formula & symmetry & case & functional & result \\
\hline
Zr3Ni6Al2 & P-6m2 & - & ML-r2SCAN meta-GGA & unscreened plasma frequency 2.91 eV \\
Ag2 Cl6 Cs1 In1 & R3, rhombohedral & - & ML-r2SCAN+rVV10 & effective mass (holes) 2.34 m_0 \\
Pb8Zr7TcO24 & R3 & - & ML-r2SCAN meta-GGA & static dielectric constant 48.6 \\
Cu1 In3 Si2 & P-3m1, trigonal & (01-12) facet & ML-r2SCAN meta-GGA & E$_{surf}$ 0.55 J m⁻² \\